Surrogate-model predictions

## BN (space group F-43m), Pd migration by the interstitial mechanism, zinc-blende, charge 0
surrogate HSE06 hybrid DFT results
migration barrier: 1.29 eV

## Cu (copper) (space group Fm3̄m, #225), migration of the P_{Cu}–Va_{Cu} pair, fcc
surrogate r2SCAN meta-GGA results
migration barrier: 0.9 eV

## GaAs (space group F-43m), Cr migration by the interstitial mechanism, zinc-blende, charge +3
ML-estimated r2SCAN meta-GGA results
migration barrier: 1.28 eV

## GaSb (gallium antimonide) (space group F4̄3m, #216), Yᵢ diffusion, zinc-blende, charge state +3
ML-predicted HSE06 hybrid DFT results
migration barrier: 1.43 eV

## SiO₂ (silica) (space group P3₂21, #154), Nᵢ diffusion, α-quartz, charge state +3
ML-predicted HSE06 hybrid DFT results
migration barrier: 1.25 eV

## SrTiO₃ (strontium titanate) (space group I4/mcm, #140), Siᵢ diffusion, tetragonal, charge state 0
estimated HSE06 hybrid DFT results
migration barrier: 1.39 eV

## YOF (yttrium oxyfluoride) (space group R3̄m, #166), Iᵢ diffusion, rhombohedral, charge state -1
estimated r2SCAN meta-GGA results
migration barrier: 1.39 eV

## NiSi₂ (nickel disilicide) (space group Fm3̄m, #225), migration of the Zn_{Si}–Va_{Si} pair, fluorite-type
ML-estimated r2SCAN meta-GGA results
migration barrier: 1.75 eV

## BeO (space group P63mc), Pd migration by the interstitial mechanism, wurtzite, charge +2
estimated r2SCAN meta-GGA results
migration barrier: 1.55 eV

## TiO₂ (titanium dioxide) (space group P4₂/mnm, #136), Ptᵢ diffusion, rutile, charge state 0
ML-predicted r2SCAN meta-GGA results
migration barrier: 1 eV

## CdTe (cadmium telluride) (space group F4̄3m, #216), Nᵢ diffusion, zinc-blende, charge state -2
ML-predicted r2SCAN meta-GGA results
migration barrier: 1.1 eV

## SnO (tin monoxide) (space group P4/nmm, #129), Brᵢ diffusion, tetragonal, charge state -1
surrogate r2SCAN meta-GGA results
migration barrier: 0.26 eV

## Ge (germanium) (space group Fd3̄m, #227), Fᵢ diffusion, diamond-cubic, charge state +1
ML-estimated r2SCAN meta-GGA results
migration barrier: 1.22 eV

## TiSi2 (space group Fddd), Ta migration by the vacancy mechanism, C54, on Si's site, paired with a vacancy of Si
ML-estimated r2SCAN meta-GGA results
migration barrier: 1.63 eV

## In₂O₃ (indium oxide) (space group Ia3̄, #206), Pᵢ diffusion, bixbyite, charge state +3
ML-estimated r2SCAN meta-GGA results
migration barrier: 1.47 eV

## Ta (space group Im-3m), Se migration by the vacancy mechanism, bcc, on Ta's site, paired with a vacancy of Ta
surrogate r2SCAN meta-GGA results
migration barrier: 1.11 eV

## GeO₂ (germanium dioxide) (space group P4₂/mnm, #136), Beᵢ diffusion, rutile, charge state +2
ML-HSE06 hybrid DFT results
migration barrier: 0.71 eV

## AlAs (aluminum arsenide) (space group F4̄3m, #216), migration of the P_{As}–Va_{As} pair, zinc-blende, charge state +1
ML-HSE06 hybrid DFT results
migration barrier: 2.5 eV

## Sc₂O₃ (scandium oxide) (space group Ia3̄, #206), migration of the W_{Sc}–Va_{Sc} pair, bixbyite, charge state -2
ML-predicted HSE06 hybrid DFT results
migration barrier: 3.24 eV

## MoS₂ (molybdenum disulfide) (space group P6₃/mmc, #194), Wᵢ diffusion, bulk 2H, charge state +1
surrogate HSE06 hybrid DFT results
migration barrier: 1.34 eV

## LaAlO3 (space group R-3c), As migration by the interstitial mechanism, rhombohedral, charge +3
ML-r2SCAN meta-GGA results
migration barrier: 1.95 eV

## ZnTe (zinc telluride) (space group F4̄3m, #216), Nbᵢ diffusion, zinc-blende, charge state +2
ML-estimated r2SCAN meta-GGA results
migration barrier: 1.51 eV

## AlN (aluminum nitride) (space group P6₃mc, #186), migration of the Mn_{Al}–Va_{Al} pair, wurtzite, charge state +1
surrogate r2SCAN meta-GGA results
migration barrier: 3.1 eV

## Al₂O₃ (alumina) (space group C2/m, #12), Wᵢ diffusion, θ-phase, charge state +3
ML-estimated r2SCAN meta-GGA results
migration barrier: 1.5 eV